# Predictions of a model fitted to DFT

[ML-r2SCAN with hybrid band edges] amorphous GaBO3 on monolayer WS2 (remark: a learned potential made the glass; this method failed a lab check): conduction band lineup (GaBO3 measured from WS2) = 0.9 eV
[ML-r2SCAN with HSE06 band edges] ZnO(10-10)–NbIr interface (remark: this method failed a lab check): φ_Bn = -0.2 eV
[ML-DFT-r2SCAN] TiLiGe4 (titanium lithium germanide) (Pbam), (010) surface: E_vac − E_F = 4.2 eV
[ML-r2SCAN with HSE06 band edges] Li6NH3 (Ibca), N on H's site (remark: further charges may be stable): acceptor level (0/-1) above E_v = 2.9 eV
[ML-DFT-r2SCAN] MnNb3Te6 (manganese niobium telluride) (P6322): K_0 = 53 GPa
[an ML model of a dielectric-dependent hybrid + spin-orbit coupling] CaSnO3/KNb0.75Sb0.25O3 on PbTiO3(001) (remark: this method failed a lab check): conduction band lineup (KNb0.75Sb0.25O3 measured from CaSnO3) = -1.4 eV
[ML-DFT-r2SCAN] Fe–Si–B glass (88 at.% Fe, 5 at.% Si and 7 at.% B) (remark: a learned potential made the glass): energy of formation = 0.1 eV atom⁻¹
[ML-DFT-r2SCAN] AgBeAlSi2S7 (P61), (10-10) surface: E_vac − E_VBM = 5.9 eV
[ML-r2SCAN+rVV10 with HSE06 band edges] Pm-3m YZn(110)/Cmc21 Rb2Se3(110) interface (remark: this method failed a lab check): φ_Bn = 0.6 eV
[ML-r2SCAN+rVV10 with HSE06 band edges] 1L MoS2/VSe2 (remark: this method failed a lab check): φ_Bn = 1.0 eV
[ML-DFT-r2SCAN] amorphous AlSiScOx (Al:Si:Sc = 63:20:17) (remark: a learned potential made the glass): predicted band gap (tail states included) = 4.3 eV
[ML-RPBE] Pd3Bi2Se2 (C2/m), (001) surface: DFT-RPBE adsorption energy E_ads of O = 1.6 eV